Within ML-DFT (r2SCAN), F4ORb2S [Cmcm, #63] is found to have a hole mass of 19 m_e.

Within ML-r2SCAN+rVV10, 2L-Bi2Te2S (remark: this method failed a lab check) is found to have a work of separation of 0.29 J/m².